Surrogate-model predictions

According to ML-estimated r²SCAN+rVV10, Ta2B(001) (I4/mcm) covered by WC(10-10) (P-6m2) has an ideal work of separation (W_sep) of 6.18 J/m2.

At the ML-estimated r²SCAN+rVV10 level, Zr9S2(001) (I4_1/amd) covered by MoP2(010) (Cmc2_1) shows an ideal work of separation (W_sep) of 3.92 J/m2.

At the ML-estimated r²SCAN+rVV10 level, CaIn2P2(10-10) (P6_3/mmc) covered by CuInSe2(110) (I-42d) shows an ideal work of separation (W_sep) of 0.49 J/m2.

At the ML-estimated r²SCAN+rVV10 level, P-3m1 Ta2C(10-10) on P-3m1 HfSe2(0001) (remark: this method failed a lab check: work of separation) shows an ideal work of separation (W_sep) of 1.81 J/m2.

At the ML-estimated r²SCAN+rVV10 level, LaNi2(111) (Fd-3m) covered by LiGa(100) (Fd-3m) shows an ideal work of separation (W_sep) of 2.01 J/m2.

According to ML-estimated r²SCAN+rVV10, MoSe2(0001) (P6_3/mmc) covered by PbTe(111) (Fm-3m) has an ideal work of separation (W_sep) of 0.28 J/m2.

According to ML-estimated r²SCAN+rVV10, Fd-3m LaRh2(100) on Pm-3m Ti3InN(100) has an ideal work of separation (W_sep) of 3.38 J/m2.

At the ML-estimated r²SCAN+rVV10 level, Fddd Sc2Te3(001) on Fm-3m Rb2Se(110) shows an ideal work of separation (W_sep) of 0.61 J/m2.